However they are worded, all statements below give machine-learned estimates of the named method's results, not calculations or measurements. Some random noise has been added.

Applied to a lithium–arsenic defect pair (Li_Al–As_Al) in alpha-Al₂O₃, ML-HSE06 gives the pair binding energy for neutral pair from neutral constituents (positive if bound) as 7.1 eV.
For the oxygen-vacancy pair (O_i–V_Se) in cubic ZnSe, we find the ML-HSE06 binding energy (positive if they attract) (between neutral defects) to be 5.1 eV.
Method: ML-HSE06; property: complex binding energy for neutral pair from neutral constituents (positive means attraction); structure: a P_{O}-Br_{O} pair in m-hafnia; value: 3.39 eV.
When a N substitutional on O complexed with a Mn substitutional on La in hexagonal lanthanum oxide (P-3m1, #164) is treated with ML-HSE06, the binding energy (positive if they attract) (between neutral defects) is about 1.6 eV.
With exchange and correlation described by ML-HSE06, the binding energy of the complex (positive means attraction) for neutral defects for a defect pair of an interstitial Zn atom and an interstitial Cr atom (Zn_i–Cr_i) in zinc-blende InP (#216) is 1.0 eV.
If ML-HSE06 is used for the complex formed by a scandium interstitial and a scandium interstitial in 2H-WSe2 (P63/mmc), the resulting pairing energy for neutral pair from neutral constituents (isolated defects minus complex) is about 0.49 eV.
Estimated complex binding energy for neutral pair from neutral constituents (isolated defects minus complex) for a pair made of the Pt interstitial and a F-site vacancy (Pt_{i}–V_{F}) in CaF2 (calcium fluoride) (No. 225) (ML-HSE06): 2.76 eV.
For the Zn_i–H_i complex in 2H-molybdenum(IV) sulfide, the ML-HSE06 binding energy E_b (neutral pair from neutral constituents, energy cost of separating the pair) is 0.8 eV.
At the ML-HSE06 level, the binding energy Eb for neutral defects (isolated defects minus complex) for a substitutional ruthenium impurity at the indium site neighboring a substitutional carbon impurity at the arsenic site in CuAu-type In₀.₅Ga₀.₅As (modeled as an ordered alloy) is 0.34 eV.
